Learned estimates of DFT results for real and hypothetical materials

Task: estimate the ML-r2SCAN meta-GGA result for amorphous SiO2/HfO2 with an oxide layer of 50% Ge and 50% Zr (remark: a learned potential made the glass; this method failed a lab check; the HfO2 is largely crystalline).
Answer: ΔVth -0.083 V

Task: estimate the ML-r2SCAN meta-GGA result for Cr2Mn2C3 [P63/mmc].
Answer: estimated bandgap energy 0.00 eV

Q: What does ML-r2SCAN meta-GGA give for SrCu2SiS4 [I-42m] (at 300 K)?
A: The lattice thermal conductivity κl in the absence of isotopic disorder is 1.55 W/mK.

Task: estimate the ML-r2SCAN meta-GGA result for Au2ZnGa [P4/mmm].
Answer: plasma frequency 8.41 eV

Q: What does an ML model of a learned potential give for amorphous As13Ge11Sb19Se57?
A: The volumetric mass density is 4.63 g/cc.

Task: estimate the ML-r2SCAN+rVV10 with HSE06 band edges result for 1L-InSe supported on Td-MoTe2 (remark: this method failed a lab check).
Answer: n-type Schottky barrier 0.73 eV

Task: estimate the ML-r2SCAN meta-GGA result for Ge3B6Mo3IrO26 [I-4].
Answer: K0 70 GPa

Task: estimate the ML-r2SCAN meta-GGA result for NaLiO [I4/mmm] (remark: without LO-TO splitting).
Answer: ω_max(Γ) 595 cm⁻¹